Machine-learning estimates, not calculations

| Compound | Case | Method | Remark | (3−/5−) defect level above the top of the valence band [eV] |
|---|---|---|---|---|
| α-quartz silicon(IV) oxide | N_O–V_Si pair | ML-DFT-HSE06 | shallow levels aren't counted | 7.15 |